Surrogate-model predictions

## fluorite-structured SrF₂(110) with a Ni(001) overlayer
ML-predicted r²SCAN+rVV10 results
remark: this method failed a lab check: a work of adhesion's change between two substrates
work of separation: 0.62 J/m²

## orthorhombic Co₂Si(100) on an orthorhombic NaMgF₃(001) substrate
ML-predicted r²SCAN+rVV10 results
remark: this method failed a lab check: work of separation
work of separation: 0.88 J/m²

## orthorhombic CrB₄(101) on an orthorhombic Ba₃GeO(010) substrate
ML-predicted r²SCAN+rVV10 results
remark: this method failed a lab check: work of separation
work of separation: 1.13 J/m²

## hexagonal LaCu₂(101̄0) on a cubic ZnGa₂O₄(110) substrate
ML-predicted r²SCAN+rVV10 results
remark: this method failed a lab check: work of separation
work of separation: 2.25 J/m²

## cubic YIr₂(110) on a cubic InSb(110) substrate
ML-predicted r²SCAN+rVV10 results
remark: this method failed a lab check: work of separation
work of separation: 2.51 J/m²

## Zn(0001) on YB2(10−11) (aluminium diboride structure)
ML-predicted r²SCAN+rVV10 results
remark: this method has passed no lab check, and failed one on pairs that react
work of separation: 2.06 J/m²

## orthorhombic ZnSiN₂(010) on a rhombohedral TeO₃(011̄2) substrate
ML-predicted r²SCAN+rVV10 results
work of separation: 3.23 J/m²

## R-3 Y6WO12(01-12) on P-3m1 Pr2O3(0001)
ML-predicted r²SCAN+rVV10 results
work of separation: 1.56 J/m²

## P212121 As2O5(100) on I41/a BaMoO4(001)
ML-predicted r²SCAN+rVV10 results
work of separation: 0.67 J/m²

## hexagonal Mo₂GaC(0001) on a cubic InSb(111)A substrate
ML-predicted r²SCAN+rVV10 results
remark: this method failed a lab check: work of separation
work of separation: 3.1 J/m²

## hexagonal Sc₅Si₃(0001) on a trigonal Ni₂In₃(0001) substrate
ML-predicted r²SCAN+rVV10 results
work of separation: 2.93 J/m²

## tetragonal LaOBr(001) on a rhombohedral RbErS₂(0001) substrate
ML-predicted r²SCAN+rVV10 results
work of separation: 0.19 J/m²